Surrogate-model predictions

Within ML-r2SCAN+rVV10, a tetragonal CuAu(101)/tetragonal Sn(110) stack is found to have an interfacial work of separation of 1.87 J/m^2.
a hexagonal Ta4AlC3(0001)/cubic Mo3Ge(100) stack was studied in ML-r2SCAN+rVV10, where its interfacial work of separation equals 4.43 J/m^2.